# ML estimates (not calculations)

crystal; symmetry; case; method; unrelaxed formation energy E_f [eV]
MgMn3Ga7Pd3 intermetallic; Pnma, orthorhombic; neutral vacancy on the Ga sublattice, Ga-rich; ML-r²SCAN; 1.18